Task: estimate the ML-DFT-r2SCAN result for the (110) facet of orthorhombic SrNb2O6 (space group #60) (from the bulk band edges).
Answer: ionization potential 7.28 eV

Q: What does ML-DFT-HSE06 give for the (100) surface of Sc2VF8 (space group C2/m) (from the bulk band edges)?
A: The ionization potential is 5.39 eV.

Q: What does ML-DFT-HSE06 give for the (114) facet of orthorhombic Be14Po3Te5Se6 (space group #47) (from the bulk band edges)?
A: The ionization potential is 5.29 eV.

Q: What does ML-DFT-HSE06 give for the (113) surface of Na2MgAl11AsO21 (space group C2/c) (from the bulk band edges)?
A: The ionization potential is 8.00 eV.

Task: estimate the ML-DFT-r2SCAN result for the (010) surface of C15H14BrN2O3V (space group Pc) (from the bulk band edges).
Answer: ionization potential 5.81 eV

Task: estimate the ML-DFT-r2SCAN result for the (100) surface of HgSbS2Br (space group C2/m) (from the bulk band edges).
Answer: ionization potential 6.03 eV

Q: What does ML-DFT-HSE06 give for the (201) facet of orthorhombic Nb2Ni3S8 (space group #55) (from the bulk band edges)?
A: The ionization potential is 6.03 eV.

Task: estimate the ML-DFT-r2SCAN result for the (100) facet of orthorhombic SrB4O7 (space group #31) (from the bulk band edges).
Answer: ionization potential 5.61 eV

Q: What does ML-DFT-r2SCAN give for the (001) facet of monoclinic KO3 (space group #14) (from the bulk band edges)?
A: The ionization potential is 5.27 eV.

Q: What does ML-DFT-HSE06 give for the (10-10) facet of trigonal ordered K1.5Na0.5PO3F (space group #164) (from the bulk band edges)?
A: The ionization potential is 5.70 eV.

Q: What does ML-DFT-r2SCAN give for the (01-1) surface of CsSrHf6N9 (space group P-1) (from the bulk band edges)?
A: The ionization potential is 3.16 eV.

Task: estimate the ML-DFT-HSE06 result for the (011) surface of K2PoO3 (space group P212121) (from the bulk band edges).
Answer: ionization potential 5.10 eV

Q: What does ML-r²SCAN+rVV10 give for the (011) facet of orthorhombic BaLuAgSe2S (space group #63) (from the bulk band edges)?
A: The ionization potential is 5.40 eV.

Task: estimate the ML-DFT-r2SCAN result for the (112) facet of tetragonal C2SN2 (space group #139) (from the bulk band edges).
Answer: ionization potential 6.90 eV

Q: What does ML-DFT-HSE06 give for the (110) surface of AgGaGe2O6 (space group C2/c) (from the bulk band edges)?
A: The ionization potential is 7.98 eV.

Task: estimate the ML-DFT-r2SCAN result for the (131) surface of SrSc2SiO6 (space group Cmc21) (from the bulk band edges).
Answer: ionization potential 6.46 eV

Task: estimate the ML-DFT-HSE06 result for the (100) facet of monoclinic Bi8Ga15IrO36 (space group #3) (from the bulk band edges).
Answer: ionization potential 5.35 eV

Task: estimate the ML-DFT-HSE06 result for the (110) facet of tetragonal Ag2MgSnS4 (space group #82) (from the bulk band edges).
Answer: ionization potential 6.83 eV

Task: estimate the ML-r²SCAN+rVV10 result for the (001) facet of orthorhombic Sc3CuSnS10 (space group #18) (from the bulk band edges).
Answer: ionization potential 6.11 eV

Q: What does ML-r²SCAN+rVV10 give for the (101) facet of orthorhombic Sr3GaP3 (space group #62) (from the bulk band edges)?
A: The ionization potential is 2.59 eV.

Task: estimate the ML-DFT-r2SCAN result for the (-112) surface of Sr2CaMoO6 (space group P-1) (from the bulk band edges).
Answer: ionization potential 6.26 eV

Q: What does ML-r²SCAN+rVV10 give for the (211) facet of orthorhombic BiScHfGeSe6 (space group #31) (from the bulk band edges)?
A: The ionization potential is 5.48 eV.

Q: What does ML-DFT-r2SCAN give for the (001) surface of CeHf2N4 (space group Pnma) (from the bulk band edges)?
A: The ionization potential is 4.51 eV.

Q: What does ML-DFT-HSE06 give for the (110) facet of monoclinic Ni2MgSiSe2S2 (space group #5) (from the bulk band edges)?
A: The ionization potential is 6.00 eV.

Q: What does ML-DFT-HSE06 give for the (001) facet of triclinic NaSc2V3P2O13 (space group #2) (from the bulk band edges)?
A: The ionization potential is 4.82 eV.

Task: estimate the ML-DFT-r2SCAN result for the (221) surface of HfTiMoO7 (space group Cmcm) (from the bulk band edges).
Answer: ionization potential 7.81 eV

Task: estimate the ML-r²SCAN+rVV10 result for the (10-10) facet of trigonal SrPb2TeSe2 (space group #164) (from the bulk band edges).
Answer: ionization potential 4.63 eV

Task: estimate the ML-r²SCAN+rVV10 result for the (101) facet of tetragonal PrTeBr (space group #129) (from the bulk band edges) (remark: 4f levels left out).
Answer: ionization potential 5.70 eV

Task: estimate the ML-r²SCAN+rVV10 result for the (-112) facet of triclinic ordered GeSe0.75Te0.25 (space group #2) (from the bulk band edges).
Answer: ionization potential 4.98 eV

Q: What does ML-DFT-HSE06 give for the (100) facet of monoclinic Bi3In5O12 (space group #12) (from the bulk band edges)?
A: The ionization potential is 6.17 eV.

Task: estimate the ML-DFT-HSE06 result for the (10-14) surface of La2AcFeO6 (space group R-3) (from the bulk band edges).
Answer: ionization potential 5.89 eV

Task: estimate the ML-DFT-HSE06 result for the (111) surface of MnAsO4·H2O (space group C2/c) (from the bulk band edges).
Answer: ionization potential 8.97 eV